Estimates, from a fitted model

ML-estimated highest zone-center phonon frequency [cm⁻¹]
BiGdMn, 189
Bi2Hf, 139
Al2Te7Tl2, 334
Sr0.04Ca0.96O, 381
Na2CaO2, 388
BaAs2O6, 797
Cl14KRb2Re2Y, 372
C6K2MnNaO6, 1791
LiSe2, 312
AlInAs2, 358
Cu2NiSnS4, 357
Ni0.81Fe0.19O, 494
Ca2Hg3Ni3O13P2, 1043
Bi2Te4Zn, 152
GdI4In3O12, 735
orthorhombic BaS4Sc2 (Pnma, orthorhombic), 374
CaCl8K2Mg2, 350
C3Ru4, 729
In0.8Ga0.2Sb, 204
F4MgRb2, 438
Dy6Mo2Ru6O27, 796
GaI6Rb3, 185
HfNF, 710
Br22Fe2Pr3Rb9, 195